# Surrogate-model predictions for materials that may not exist

formula, space group, system, method, ionization potential (IP) [eV]
(11-21) trigonal N2O12V6Y3 surface, P-3, from the bulk band edges, ML-HSE06, 4.88
(-3 1 1) triclinic Ge3N3Y surface, P1, from the bulk band edges, ML-r2SCAN, 4.09
(2 0 -1) monoclinic Ge2Sb3Si surface, C2/m, from the bulk band edges, ML-HSE06, 4.61
(0 1 -2) triclinic AgBPbS4Y surface, P-1, from the bulk band edges, ML-HSE06, 5.74